| crystal | symmetry | case | method | remark | result |
|---|---|---|---|---|---|
| Zr(0001)/SrO(001) interface | - | - | ML-r2SCAN+rVV10 with HSE06 band edges | - | electron barrier height 0.7 eV |
| Ca2TeO (21-34) | R-3m | - | ML-r2SCAN | - | surface energy 0.4 J m⁻² |
| Li2MgGa4 (0001) | P6_3/mmc | - | an ML model of the study of adsorption in HSE06+D4 (starting from r2SCAN's structures) | - | oxygen adsorption energy E_ads at the HSE06-D4 level -0.8 eV |
| ErBiGeO5 | Pbca | - | ML-PBEsol | - | shear modulus 54 GPa |
| ZrSc3BeAl4Ni3 (110) | P4mm | - | an ML model of the study of adsorption in HSE06+D4 (starting from r2SCAN's structures) | - | hydrogen adsorption energy E_ads at the HSE06-D4 level -1.2 eV |
| Al2TeO6 | P42/mnm | (211) surface | ML-r2SCAN | - | surface energy 1.7 J m⁻² |
| amorphous Sb45Ge20Se35 | - | - | ML-r2SCAN | a learned potential made the glass | static relative permittivity 30 |
| non-crystalline Sb4Te76S20 | - | - | ML-r2SCAN+rVV10 | a learned potential made the glass | Young's modulus 19 GPa |
| fcc Cu | - | dilute Mn dopant | ML-r2SCAN | - | dissolution energy from the elemental solute 0.2 eV |
| non-crystalline 64.8SnO2·11.7Nb2O5·23.5ZrO2 | - | - | ML-r2SCAN+rVV10 | a learned potential made the glass | ΔEf -2.4 eV atom⁻¹ |
| Au3ScO6 | P-1 | Zr_Sc | ML-HSE06 | further charges may be stable | transition level ε(+/0) measured from the VBM 1.9 eV |
| interface of Zn0.3125Hg0.6875Se with In0.8125Ga0.1875As0.6875Sb0.3125, pseudomorphic on Al0.5Ga0.5Sb(001) | - | - | ML-HSE06+SOC | this method failed a lab check | barrier height for holes going from Hg0.6875Zn0.3125Se to In0.8125Ga0.1875As0.6875Sb0.3125 -0.5 eV |
| monolayer BiOBr on Nb2CS2 | - | - | ML-r2SCAN+rVV10 | - | unrelaxed interfacial cleavage energy 0.2 J m⁻² |
| Li4WO5 | P-1 | Yb_Li | ML-HSE06 | further charges may be stable | transition level ε(+/0) measured from the VBM 4.4 eV |
| NaBaBO3 (001) | P42_12 | - | ML-r2SCAN+rVV10 | - | ionization potential 3.6 eV |
| non-crystalline 74.1Ta2O5·21.4HfO2·4.5Al2O3 | - | - | ML-r2SCAN+rVV10 | a learned potential made the glass | density ρ 7.6 g/cm³ |
| fcc Al | - | dilute Si dopant | ML-r2SCAN | - | dissolution energy from the elemental solute 0.7 eV |
| MgZnCdSe3 (010) | P-1 | - | ML-r2SCAN+rVV10 | - | surface energy 0.5 J m⁻² |
| Au(111)/NbB(010) interface | - | - | ML-r2SCAN+rVV10 | this method failed a lab check | work of separation 3.6 J m⁻² |
| Y3BiTe6 (111) | Ia-3 | - | ML-r2SCAN | - | ionization potential 5.4 eV |
| Cu2O | Pn-3m | Cd on Cu's site | ML-r2SCAN with HSE06 band edges | further charges may be stable | transition level ε(+/0) measured from the VBM 1.3 eV |
| BiFe3O6 | Pc | - | ML-HSE06 | - | electronic contribution to the dielectric constant 5.7 |
| Mg2Sc2O5 | R3m | - | ML-r2SCAN | - | electron effective mass m* 1.4 m_0 |
| Ti4Ge2C3 | R-3m | - | ML-r2SCAN | - | plasma frequency 4.2 eV |
| Sn2(SO4)3 | P-1 | N_O | ML-r2SCAN+rVV10 with HSE06 band edges | further charges may be stable | transition level ε(+/0) measured from the VBM 0.8 eV |
| amorphous Sn48In31Si21 oxide | - | - | ML-r2SCAN+rVV10 | a learned potential made the glass | ΔEf -2.0 eV atom⁻¹ |
| ordered AlSb0.5As0.5 | I-42d | pair of As_Sb and Sb_As antisite defects, charge: 0 | ML-r2SCAN+rVV10 | - | formation energy of a close antisite pair 0.0 eV |
| TmSbO4 | P-1 | - | ML-HSE06 | 4f levels left out | predicted band gap 4.3 eV |
| ScCd3 (111) | Pm-3m | - | ML-r2SCAN | - | vacuum work function 3.9 eV |
| LaPb3(111)/trigonal La2O3(0001) | - | - | ML-r2SCAN+rVV10 with HSE06 band edges | this method failed a lab check | electron barrier height 1.6 eV |
| Sr4LaMn5O15 | P2_1/c | - | ML-HSE06 | - | predicted band gap 0.0 eV |
| Si0.125Ge0.875/Al0.4375Ga0.5625As on Si0.25Ge0.75(001) | - | - | ML-HSE06+SOC | this method failed a lab check | barrier height for electrons going from Si0.125Ge0.875 to Al0.4375Ga0.5625As 0.2 eV |